| crystal | space group | case | functional | lattice thermal conductivity [W/(m K)] |
|---|---|---|---|---|
| InCr₂F₆ | C2 | at 300 kelvin | ML-r²SCAN+U | 0.79 |
| SmMn3P4O17 | P2 | at 300 K | ML-r2SCAN | 2.27 |